| Compound | Space group | Functional | Rigidity modulus [GPa] |
|---|---|---|---|
| La2Si3SbS5Br13 | C2/m | ML-r²SCAN+rVV10 | 6 |
| Hf2AlHAu | No. 152 | ML-r²SCAN | 71 |
| PuCu3Si4 | No. 164 | ML-r²SCAN | 64 |
| In2AuZn3 | No. 65 | ML-r²SCAN | 17 |